{"formula": "orthorhombic LiNH₂", "sg": "Fddd", "case": "(101) surface plane, from the bulk band edges", "xc": "ML-DFT-r2SCAN", "E_vac − E_VBM [eV]": 4.75}
{"formula": "monoclinic ZnBa₂Si₂O₇", "sg": "C2/c", "case": "(22-1) surface plane, from the bulk band edges", "xc": "ML-DFT-HSE06", "E_vac − E_VBM [eV]": 7.42}
{"formula": "trigonal IrMnBaO₆", "sg": "P-31c", "case": "(10-11) surface plane, from the bulk band edges", "xc": "ML-DFT-HSE06", "E_vac − E_VBM [eV]": 6.51}
{"formula": "hexagonal Cr₂Rb₃Br₉", "sg": "P6₃/mmc", "case": "(10-10) surface plane, from the bulk band edges", "xc": "ML-r2SCAN+U+rVV10", "E_vac − E_VBM [eV]": 6.22}
{"formula": "tetragonal HgK₂O₂", "sg": "I4/mmm", "case": "(104) surface plane, from the bulk band edges", "xc": "ML-DFT-HSE06", "E_vac − E_VBM [eV]": 4.69}
{"formula": "monoclinic Ti₃HfLu₄O₁₄", "sg": "Cm", "case": "(010) surface plane, from the bulk band edges", "xc": "ML-r2SCAN+rVV10", "E_vac − E_VBM [eV]": 6.52}
{"formula": "monoclinic SnP₇", "sg": "P2₁/c", "case": "(010) surface plane, from the bulk band edges", "xc": "ML-r2SCAN+rVV10", "E_vac − E_VBM [eV]": 4.96}
{"formula": "orthorhombic AuLaBaO₃", "sg": "Cmcm", "case": "(010) surface plane, from the bulk band edges", "xc": "ML-DFT-r2SCAN", "E_vac − E_VBM [eV]": 3.32}